LiNi4PdPb2 in Pmn21, orthorhombic / ML-r2SCAN / ωp 3.53 eV